# Neural-network predictions for real and hypothetical materials (not first-principles results)

Crystal & Symmetry & Theory & Intraband plasma frequency [eV] \\
\hline
Al3 Ca9 Mn1 Ti2 & I-4m2, tetragonal & ML-DFT (r2SCAN) & 1.63 \\
Ba2Au7Ge & P-4m2 & ML-DFT (r2SCAN) & 3.76 \\